Rough figures, taken from calculations and perturbed at random

baddeleyite-type HfO2, S_O substitutional defect in the first coordination shell of substitutional S on the O site by approximate HSE06 (remark: a level of S_O–S_O may be missing) -> reaction energy gain for S_O(-1) + S_O(0) → S_O–S_O(-1) 0.98 eV
wurtzite AlN (P63mc), Zr_Al-V_N pair by approximate HSE06 -> binding energy (positive if they attract) (Zr_Al(0) + v_N(-1) → Zr_Al–v_N(-1)) 3.4 eV
wurtzite GaN (P63mc), Fe_Ga-V_N complex by approximate HSE06 -> pair binding energy (Fe_Ga(0) + v_N(+2) → Fe_Ga–v_N(+2)) 0.35 eV
rutile SnO2 (P42/mnm), complex of the N-on-O substitution and substitutional N on the O site at nearest-neighbour separation by approximate HSE06 -> energy of the -1/-2 transition above the valence band top 2.75 eV
GeO2, interstitial Si atom with charge 0, α-quartz by approximate HSE06 (remark: r2SCAN's barrier changed by +0.45 eV from the smaller supercell to the larger, so it may not be converged in the cell's size; In r2SCAN a form with the displaced host atom further from the guest, or the host further rearranged, lies up to 0.1 eV below the lowest compact form; At the highest saddle the closed shell isn't the lowest electronic state) -> migration barrier (in all three dimensions) 4.31 eV
C-type Sc2O3, Al replacing a Sc atom next to a N atom occupying an O site by approximate HSE06 -> transition level above valence band (+2/0) 1.9 eV
hafnon (HfSiO4), N-on-O substitution paired with substitutional N on the O site at nearest-neighbour distance by approximate HSE06 -> stabilization energy of the pair in N_O(0) + N_O(0) → N_O–N_O(0) 1.03 eV
In0.5Ga0.5As, with In and Ga in alternate (001) planes (the real alloy is mostly random), Si-on-Ga substitution paired with H at an interstitial site at nearest-neighbour distance by approximate HSE06 (remark: Si_Ga–H_i(+2) can rearrange into a lower defect) -> +2/0 charge-state transition energy above the VBM -0.01 eV
bixbyite Y2O3, Al on Y's site next to Ge on Y's site by approximate HSE06 -> binding energy (positive if they attract) (Al_Y(0) + Ge_Y(-1) → Al_Y–Ge_Y(-1)) 0.66 eV
alpha-quartz SiO2, Mg_Si-Na_i complex by approximate HSE06 (remark: the host may rearrange around Mg_Si–Na_i(+1); the host may rearrange around Mg_Si(0)) -> binding energy (positive if they attract) (Mg_Si(0) + Na_i(+1) → Mg_Si–Na_i(+1)) 1.38 eV
monoclinic ZrO2, complex of C at an O site and Si substituting for Zr by approximate HSE06 -> ε(+4/+3) − E_V 2.56 eV
HfZrO4 (Pc), V_Hf-V_O pair, an ordered alloy by approximate HSE06 (remark: v_Hf can rearrange into a lower defect) -> energy gain upon v_Hf(-4) + v_O(+2) → v_Hf–v_O(-2) 2.54 eV
α-Al2O3, complex of the Al vacancy and a single C atom replacing Al at nearest-neighbour separation by approximate HSE06 (remark: C_Al–v_Al(-5) may not be converged; the host may rearrange around C_Al(-2); v_Al can rearrange into a lower defect) -> binding energy (attraction positive) for C_Al(-2) + v_Al(-3) → C_Al–v_Al(-5) -1.19 eV
4H-SiC (P63mc), Cl on the C sublattice and Sc substituting for Si on neighbouring sites by approximate HSE06 -> location of ε(0/-1) above the valence band edge 3.07 eV
germanium, S atom occupying a Ge site beside a Bi atom occupying a Ge site by approximate HSE06 -> energy released by the reaction Bi_Ge(+1) + S_Ge(0) → Bi_Ge–S_Ge(+1) 1.15 eV
monoclinic Ga2O3, nearest-neighbour configuration of S at a site normally held by O and O at an interstitial site by approximate HSE06 (remark: S_O–O_i(+4) can rearrange into a lower defect; S_O–O_i(+4) may not be converged; S_O–O_i(+2) has rearranged away from the named sites; the host may rearrange around S_O–O_i(+4)) -> (+4/+2) level measured from the valence band maximum 0.3 eV
hexagonal La2O3 (P-3m1), single H interstitial as a nearest neighbour of the O vacancy by approximate HSE06 -> -2/-3 charge-state transition energy above the VBM 5.04 eV
Si-I, indium in place of one silicon atom by approximate HSE06 -> transition level below conduction band (0/-1) 1.07 eV
zinc-blende InP, Zn replacing an In atom next to a vacant In site by approximate HSE06 (remark: Zn_In–v_In(0) can rearrange into a lower defect; the host may rearrange around Zn_In–v_In(0); Zn_In–v_In can rearrange into a lower defect) -> transition level above valence band (0/-3) 1.72 eV
wurtzite ZnO, Na on Zn's site next to a vacancy of Zn by approximate HSE06 (remark: the host may rearrange around Na_Zn–v_Zn(0); a level of Na_Zn may be missing) -> energy lowering upon pairing, Na_Zn(-1) + v_Zn(+1) → Na_Zn–v_Zn(0) 1.09 eV
anatase TiO2 (I41/amd), substitutional N on the O sublattice next to a vacancy on the O site by approximate HSE06 (remark: N_O–v_O(+1) is lower with its parts further apart; a level of N_O–v_O may be missing) -> association energy for N_O(-1) + v_O(+2) → N_O–v_O(+1) 0.33 eV
bulk hexagonal BN, aluminum on the boron site next to beryllium on the boron site by approximate HSE06 -> fixed-charge binding energy (q = -1) 0.08 eV
bixbyite In2O3, nearest-neighbor pair of a V_O vacancy and Ti substituting for In by approximate HSE06 -> pair binding energy at total charge +3 -0.46 eV